Surrogate-model predictions

At the estimated HSE06 level, the nearest-neighbour configuration of the Na_Al substitutional defect and a single Cd atom replacing Al in 2H-AlN (remark: shallow levels aren't counted) shows a ε(+1/0) measured down from the conduction band edge of 5.21 eV.

At the ML-HSE06 level, a complex of W substituting for Zn and a missing Se atom in zinc-blende ZnSe (remark: shallow levels aren't counted) shows a CBM-referenced depth of ε(0/-1) of 0.33 eV.

At the estimated HSE06 level, one La atom in place of a host B atom immediately neighbouring interstitial C in bulk hexagonal BN (remark: shallow levels aren't counted) shows an energy of the -1/-2 transition below the conduction band bottom of 1.11 eV.

At the ML-estimated HSE06 level, interstitial Fe paired with a N atom at an interstitial site in monoclinic HfO2 (remark: shallow levels aren't counted) shows a transition level below conduction band (+4/+3) of 4.38 eV.

According to ML-HSE06, As on the Zn site next to interstitial Cr in crystalline InGaZnO4, with Ga and Zn ordered in rows (remark: shallow levels aren't counted) has a transition level below conduction band (+6/+5) of 2.38 eV.

According to ML-predicted HSE06, a complex of Te on the S sublattice and one Sr atom in place of a host W atom at nearest-neighbour separation in tungstenite (WS2) (P63/mmc) (remark: shallow levels aren't counted) has a 0/-1 transition level relative to the CBM (downward) of 0.9 eV.

According to ML-HSE06, the nearest-neighbour configuration of Se occupying one O site and B on the Hf sublattice in HfZrO4 (Pc) (an ordered alloy) (remark: shallow levels aren't counted) has a depth of the -1/-3 level below the CBM of 0.21 eV.

According to estimated HSE06, P on Si's site next to Re on Si's site in 4H-SiC (P63mc) (remark: shallow levels aren't counted) has a CBM-referenced depth of ε(+1/0) of 0.95 eV.

According to ML-HSE06, a vacant P site in the first coordination shell of As occupying one In site in zinc-blende InP (remark: shallow levels aren't counted) has a distance of the +3/+2 level below the conduction band of 1.27 eV.

At the surrogate HSE06 level, the nearest-neighbour pair of an empty N lattice site and one Na atom in an interstitial position in orthorhombic Si2N2O (remark: shallow levels aren't counted) shows a transition level below conduction band (-1/-2) of 0.58 eV.

According to estimated HSE06, a complex of a Fe atom occupying a Ga site and Ta in place of one Ga atom in β-Ga2O3 (remark: shallow levels aren't counted) has a transition level below conduction band (+2/+1) of 1.33 eV.

At the ML-HSE06 level, La on the Ge sublattice paired with one Hf atom in place of a host Ge atom at nearest-neighbour distance in quartz-type GeO2 (remark: shallow levels aren't counted) shows a transition level below conduction band (+2/+1) of 5.06 eV.

According to estimated HSE06, the nearest-neighbour configuration of a single Ge atom replacing Si and the Zn-on-Si substitution in low quartz (SiO2) (remark: shallow levels aren't counted) has a 0/-1 transition level relative to the CBM (downward) of 5.92 eV.

According to ML-estimated HSE06, an interstitial Cr atom in the first coordination shell of an extra F atom between lattice sites in Si-I (remark: shallow levels aren't counted) has a depth of the +2/0 level below the CBM of 0.9 eV.

At the ML-estimated HSE06 level, the nearest-neighbour pair of the F interstitial and a single Ta atom replacing Y in cubic Y2O3 (remark: shallow levels aren't counted) shows a CBM-referenced depth of ε(0/-1) of 0.54 eV.

According to ML-HSE06, a nearest-neighbor pair of rhenium at a tin site and magnesium on the tin site in rutile SnO2 (remark: shallow levels aren't counted) has a E_C − ε(+2/+1) of 2.7 eV.

At the surrogate HSE06 level, B on Al's site next to Be on La's site in rhombohedral LaAlO3 (R-3c) (remark: shallow levels aren't counted) shows a transition level below conduction band (0/-1) of 4.43 eV.

According to ML-estimated HSE06, Br on the C sublattice paired with S on the C sublattice at nearest-neighbour distance in diamond (remark: shallow levels aren't counted) has a 0/-1 thermodynamic level below the CBM of 1.05 eV.

At the ML-HSE06 level, interstitial Co beside Ta on the Zr site in m-ZrO2 (remark: shallow levels aren't counted) shows a 0/-1 level below the conduction band minimum of 0.4 eV.

At the ML-estimated HSE06 level, the Mn interstitial immediately neighbouring a single Ti vacancy in anatase TiO2 (remark: shallow levels aren't counted) shows a distance of the 0/-1 level below the conduction band of 1.22 eV.

At the ML-estimated HSE06 level, the Mn-on-Ga substitution directly beside substitutional Y on the Ga site in hexagonal GaN (remark: shallow levels aren't counted) shows a distance of the +2/+1 level below the conduction band of 2.81 eV.

According to ML-estimated HSE06, substitutional N on the O site directly beside the S_O substitutional defect in wurtzite ZnO (remark: shallow levels aren't counted) has a distance of the +1/0 level below the conduction band of 1.63 eV.